Estimates from a network trained on simulations for known or invented materials

crystal & functional & remark & W$_{sep}$ (unrelaxed) [J m-2] \\
\hline
crystalline VAlC2 on amorphous HfSiO4 & ML-r²SCAN & a learned potential made the glass & 1.91 \\
Rh$_3$Hf gate electrode on amorphous Al$_2$O$_3$, interfacial oxygen 4.5 nm⁻² & ML-r²SCAN & a learned potential made the glass & 3.01 \\
YCo gate electrode on amorphous HfO$_2$ & ML-r²SCAN & a learned potential made the glass & 3.15 \\
W$_3$Cd gate electrode on amorphous ZrO$_2$ & ML-r²SCAN & a learned potential made the glass & 1.36 \\
IrTi gate electrode on amorphous HfO$_2$, interfacial oxygen 4.5 nm⁻² & ML-r²SCAN & a learned potential made the glass & 3.90 \\
Si$_3$Tc gate electrode on amorphous ZrO$_2$ & ML-r²SCAN & a learned potential made the glass & 1.77 \\
largely disordered La on amorphous Al2O3 & ML-r²SCAN & a learned potential made the glass & 3.67 \\
HfPt on amorphous ZrO2 with 2 O/nm² between them & ML-r²SCAN & a learned potential made the glass & 4.38 \\
crystalline YZrN$_2$ gate electrode on amorphous SiO$_2$ & ML-r²SCAN & a learned potential made the glass & 1.64 \\
ZnMg gate electrode on amorphous Al$_2$O$_3$, interfacial oxygen 7 nm⁻² & ML-r²SCAN & a learned potential made the glass & 3.33 \\
crystalline HfWC$_2$ gate electrode on amorphous ZrO$_2$ & ML-r²SCAN & a learned potential made the glass & 2.20 \\
crystalline TaZrN2 on amorphous HfO2 & ML-r²SCAN & a learned potential made the glass & 1.23 \\
crystalline TaN gate electrode on amorphous HfSiO$_4$, interfacial oxygen 4.5 nm⁻² & ML-r²SCAN & a learned potential made the glass & 2.05 \\
Os$_3$Y gate electrode on amorphous HfO$_2$ & ML-r²SCAN & a learned potential made the glass & 3.14 \\
crystalline Nb3ZrN4 on amorphous HfO2 with 7 O/nm² between them & ML-r²SCAN & a learned potential made the glass & 4.29 \\
Ga$_3$Ag gate electrode on amorphous Al$_2$O$_3$ & ML-r²SCAN & a learned potential made the glass & 0.62 \\
crystalline LaTaC$_2$ gate electrode on amorphous ZrO$_2$ & ML-r²SCAN & a learned potential made the glass & 2.48 \\
largely disordered Tl on amorphous HfO2 & ML-r²SCAN & a learned potential made the glass & 0.32 \\
crystalline WZr gate electrode on amorphous HfSiO$_4$ & ML-r²SCAN & a learned potential made the glass & 2.81 \\
CoNi on amorphous HfO2 & ML-r²SCAN & a learned potential made the glass & 1.99 \\
AuGa gate electrode on amorphous HfO$_2$ & ML-r²SCAN & a learned potential made the glass & 1.02 \\
crystalline Ta$_3$Ni gate electrode on amorphous HfO$_2$, interfacial oxygen 2 nm⁻² & ML-r²SCAN & a learned potential made the glass & 3.49 \\
Mo$_3$Ta gate electrode on amorphous SiO$_2$ & ML-r²SCAN & a learned potential made the glass & 1.98 \\
SiZr gate electrode on amorphous HfO$_2$ & ML-r²SCAN & a learned potential made the glass & 2.28 \\
RuW gate electrode on amorphous HfO$_2$, interfacial oxygen 7 nm⁻² & ML-r²SCAN & a learned potential made the glass & 2.48 \\
BeSr gate electrode on amorphous HfO$_2$ & ML-r²SCAN & a learned potential made the glass & 2.62 \\
Ni$_3$Pt gate electrode on amorphous SiO$_2$ & ML-r²SCAN & a learned potential made the glass & 0.75 \\
crystalline Nb$_3$AlN$_4$ gate electrode on amorphous HfO$_2$ & ML-r²SCAN & a learned potential made the glass & 2.37 \\
CdCo on amorphous HfSiO4 & ML-r²SCAN & a learned potential made the glass & 0.31 \\
Os on amorphous HfSiO4 with 2 O/nm² between them & ML-r²SCAN & a learned potential made the glass & 1.02 \\
Ni$_3$Ir gate electrode on amorphous SiO$_2$ & ML-r²SCAN & a learned potential made the glass & 0.81 \\
crystalline Hf3WN4 on amorphous ZrO2 with 2 O/nm² between them & ML-r²SCAN & a learned potential made the glass & 4.96 \\